Rh₃CrSi (space group Pm3̄m)
functional: ML-DFT-r2SCAN
reflectance at 650 nm: 60.4 %

RhRu₂CaB₂ (space group Cmmm)
functional: ML-DFT-r2SCAN
imaginary part of the interband dielectric function at 2 eV: 11.6

Fe₁₁WNb₅In₂ (space group P6̄m2)
functional: ML-DFT-r2SCAN
net magnetic moment μ: 0.166 Bohr magnetons per atom

BeMnRaP₂ (space group P3m1)
functional: ML-DFT-r2SCAN
net magnetization: 0.001 T